Estimated by a model fitted to DFT

AlN, manganese–zirconium defect pair (MnAl–ZrAl) / estimated HSE06 (remark: shallow levels aren't counted) / transition level above valence band (+3/+2): 0.03 eV
tetragonal SrTiO3 (I4/mcm), Y on Ti's site next to interstitial H / surrogate HSE06 / binding energy (positive if they attract) (between neutral defects): 2.99 eV
cubic BAs (F-43m), Lu on B's site next to Mg on B's site / ML-estimated HSE06 / binding energy (positive if they attract) (Lu_B(0) + Mg_B(-1) → Lu_B–Mg_B(-1)): 0.1 eV
CdTe, bromine–fluorine defect pair (BrTe–FTe) / surrogate HSE06 / binding energy (positive if they attract) (Fermi level at the valence band's top): 0.02 eV
monoclinic ordered Hf0.5Zr0.5O2 (Pc), beryllium–vacancy defect pair (BeZr–VO), an ordered alloy / surrogate HSE06 / binding energy (positive if they attract) (Be_Zr(0) + v_O(+2) → Be_Zr–v_O(+2)): 1.8 eV
LiTaO3 (R3c), S migration by the interstitial mechanism, rhombohedral, charge 0 / estimated r2SCAN / migration barrier: 0.83 eV
cassiterite (SnO2), nitrogen–silicon defect pair (NO–SiSn) / ML-HSE06 / binding energy (positive if they attract) (between neutral defects): 0.12 eV
Ga2O3 (C2/m), Ag migration by the interstitial mechanism, β-phase, charge +2 / ML-r2SCAN / migration barrier: 0.29 eV
zinc-blende SiGe (F-43m), N on Ge's site next to N on Si's site, an ordered alloy / ML-predicted HSE06 / binding energy (positive if they attract) (Fermi level at the valence band's top): 1.06 eV
hafnon (HfSiO4), beryllium–vacancy defect pair (BeHf–VO) / estimated HSE06 / binding energy (positive if they attract) (Be_Hf(-2) + v_O(-2) → Be_Hf–v_O(-4)): -1.23 eV
ZnO, lanthanum–vacancy defect pair (LaZn–VZn) / ML-HSE06 / binding energy (positive if they attract) (Fermi level at the conduction band's bottom): 1.47 eV
ZrSiO4 (I41/amd), Se on O's site next to Ti on Si's site / ML-estimated HSE06 (remark: shallow levels aren't counted) / transition level above valence band (+3/+2): 0.52 eV
2H-WS2, vacancy–fluorine defect pair (v(W)–F(i)) / ML-HSE06 / binding energy (positive if they attract) (v_W(-1) + F_i(-1) → v_W–F_i(-2)): 0.31 eV
monoclinic HfO2 (P21/c), Si on Hf's site next to interstitial Li / surrogate HSE06 / binding energy (positive if they attract) (between neutral defects): 1.8 eV
4H-SiC, gold–beryllium defect pair (AuSi–BeSi) / ML-predicted HSE06 / binding energy (positive if they attract) (between neutral defects): 0.78 eV
rutile GeO2, chromium–copper defect pair (Cr(i)–Cu(i)) / ML-estimated HSE06 / binding energy (positive if they attract) (between neutral defects): 1.12 eV
rutile TiO2 (P4_2/mnm), vacancy–iron defect pair (v(Ti)–Fe(i)) / estimated HSE06 / binding energy (positive if they attract) (v_Ti(-4) + Fe_i(+2) → v_Ti–Fe_i(-2)): 1.47 eV
diamond cubic Si (Fd-3m), Ag on Si's site next to S on Si's site / ML-predicted HSE06 (remark: shallow levels aren't counted) / transition level above valence band (+1/0): 0.41 eV
monoclinic ZrO2, boron–vacancy defect pair (BZr–VO) / estimated HSE06 (remark: shallow levels aren't counted) / transition level above valence band (+2/+1): 0.76 eV
alpha-Al2O3 (R-3c), Be on Al's site next to interstitial O / estimated HSE06 (remark: shallow levels aren't counted) / transition level above valence band (0/-1): 2.12 eV
h-BN, aluminum–chlorine defect pair (AlB–ClN) / ML-HSE06 / binding energy (positive if they attract) (Al_B(-1) + Cl_N(0) → Al_B–Cl_N(-1)): 2.9 eV
GaAs, niobium–silicon defect pair (NbGa–SiAs) / ML-estimated HSE06 (remark: shallow levels aren't counted) / transition level above valence band (0/-1): 1.12 eV
GaN (P63mc), Ag migration by the interstitial mechanism, wurtzite, charge +1 / ML-estimated r2SCAN / migration barrier: 0.76 eV
InP, arsenic–scandium defect pair (AsIn–ScIn) / surrogate HSE06 / binding energy (positive if they attract) (between neutral defects): 0.12 eV
zincblende ZnS, v(Zn)-mediated Be(Zn) diffusion, q = -2 / ML-estimated HSE06 / migration barrier: 1.58 eV
ZnTe (F-43m), As on Zn's site next to As on Zn's site / ML-HSE06 / binding energy (positive if they attract) (As_Zn(0) + As_Zn(0) → As_Zn–As_Zn(0)): 0.58 eV
bixbyite Y2O3, diffusion of interstitial hafnium, q = +2 / surrogate HSE06 / migration barrier: 2.15 eV
bixbyite In2O3 (Ia-3), Br on O's site next to Mo on In's site / estimated HSE06 / binding energy (positive if they attract) (Br_O(+1) + Mo_In(+2) → Br_O–Mo_In(+3)): -0.84 eV
α-quartz SiO2, aluminum–carbon defect pair (Al(Si)–C(i)) / ML-HSE06 / binding energy (positive if they attract) (Al_Si(-1) + C_i(+2) → Al_Si–C_i(+1)): 3.08 eV
orthorhombic NiSi, v(Si)-mediated Mo(Si) diffusion / surrogate r2SCAN / migration barrier: 1.72 eV
2H-MoS2, nickel–lithium defect pair (Ni(Mo)–Li(i)) / ML-estimated HSE06 / binding energy (positive if they attract) (between neutral defects): 1.48 eV
Ge, chlorine–gallium defect pair (ClGe–GaGe) / ML-estimated HSE06 / binding energy (positive if they attract) (Cl_Ge(+3) + Ga_Ge(-1) → Cl_Ge–Ga_Ge(+2)): 1.39 eV